Estimates, from a fitted model

# ML-estimated energy of formation [eV/atom]; ML-estimated Debye characteristic temperature [K]; ML-estimated thermal conductivity [W/(m K)]; ML-estimated volume per atom [Å³ per atom]; ML-estimated polycrystalline Young's modulus [GPa]
tetragonal Ti5Cd11 (P4mm, tetragonal) = -0.09 250 31.1 19.6 90
InCu = -0.07 250 78 17.7 90
monoclinic CeTi2S6 (C2/m, monoclinic) = -1.66 300 1.57 21 66
Cs3Ni3BiTeI10 = -0.77 110 0.347 39 18
Li3YI6 = -1.50 150 0.58 33 21
TbFe6Si6 = -0.47 610 5.3 12.7 290
K11O3 = -0.75 140 37.2 48 6.9
Rb3NiO2 = -1.20 180 1.15 24 29
Rb2Sr3HfFe6O15 = -2.34 400 2.73 13.5 130
Rh4Au = 0.09 370 80 14.4 280
K3Tm3TeS9 = -1.56 230 1.08 26 46
PtI2 = -0.16 120 2.54 32 27
K6TeSe2O12 = -1.64 280 1.18 16.9 41
Mo2.7Pt0.3 = -0.05 390 18.0 15.5 300
GaNb7 = -0.12 300 12.2 17.7 160
Al5Pd2 = -0.58 450 45.6 15.8 170
Mn2SiO5 = -2.44 550 4.16 10.7 160
TiNi6O8 = -1.64 570 5.8 9.7 220
hexagonal Rb3Er2I9 (P63/mmc, hexagonal) = -1.65 110 0.479 44 16
GaMo2 = -0.12 450 20.5 15.1 270
Ce3Si2BrO8 = -3.52 410 2.55 14.5 140
Yb2Te3 = -1.46 170 1.16 32 53
Zn2TeO4 = -1.52 290 1.52 14.2 63
HfIn2 = -0.27 240 19.9 22 120